# Values estimated by a neural network for real and hypothetical materials (not calculations)

ML-hybrid DFT (HSE06) run on Sr6CaHf(BO3)6 (R-3, No. 148), niobium substitutional on hafnium (Nb_Hf) (remark: further charges may be stable) finished: E(-1/0) - E_VBM = 4.25 eV
ML-DFT (r2SCAN) run on VRu (Pm-3m, No. 221), (110) surface finished: vacuum work function = 4.64 eV
ML-r2SCAN+U run on NdCuS3 (Pnma, No. 62), (010) surface finished: surface energy γ = 0.64 J m-2
ML-hybrid DFT (HSE06) run on Al5Sb3Te3 (P222_1, No. 17), (301) surface, from the bulk band edges finished: VBM depth below vacuum = 5.35 eV
ML-r2SCAN+U run on Mn7Sb10O18Br8 (Pna2_1, No. 33) finished: shear elastic modulus = 17.0 GPa
ML-DFT (r2SCAN) run on LaRh2Sb (Pnma, No. 62), (001) surface finished: vacuum work function = 3.60 eV
ML-hybrid DFT (HSE06) run on SrGa2As2 (P2/m, No. 10), oxygen substitutional on arsenic (O_As) (remark: further charges may be stable) finished: E(-1/0) - E_VBM = 0.34 eV
ML-DFT (r2SCAN) run on Ca2Ga (I4/mmm) finished: E_f = -0.32 eV/atom
ML-DFT (r2SCAN) run on crystalline Hf3Tl on amorphous ZrO2 (remark: a learned potential made the glass) finished: unrelaxed W_sep = 4.12 J m-2
an ML model of the study of a defect (r2SCAN, against HSE06's band edges) run on Be2Si2AsP3 (C2, No. 5), hydrogen in an interstitial position (H_i) (remark: further charges may be stable) finished: defect formation energy E_f (EF at midgap, most favorable chemical potentials) = 1.87 eV
ML-DFT (r2SCAN) run on TlFAl2Mn2O8 (R3, No. 146) finished: predicted band gap = 1.79 eV
ML-DFT (r2SCAN) run on largely disordered LuNb/HfO2 stack (remark: a learned potential made the glass; this method failed a lab check) finished: EWF = 3.42 eV